{"compound": "YPd2B2", "space_group": "I4/mmm", "method": "ML-r2SCAN", "phonon-limited resistivity at 300 K [μΩ cm]": 24.8}
{"compound": "tetragonal RuB", "space_group": "I4/m, #87", "method": "ML-r2SCAN", "phonon-limited resistivity at 300 K [μΩ cm]": 20.8}
{"compound": "orthorhombic Pr₂CuGe₃", "space_group": "Fmmm, #69", "method": "ML-r2SCAN", "phonon-limited resistivity at 300 K [μΩ cm]": 46.0}
{"compound": "hexagonal LuHf₃In₄Ge₃Si", "space_group": "P6̄m2, #187", "method": "ML-r2SCAN", "phonon-limited resistivity at 300 K [μΩ cm]": 31.8}